Output of a DFT surrogate:

ML-r²SCAN gives ScAs on InAlP2(001) an interface energy of 0.42 J/m². ML-r²SCAN gives a V3Si contact to 4H-SiC(000-1) an interface energy of 1.97 J/m².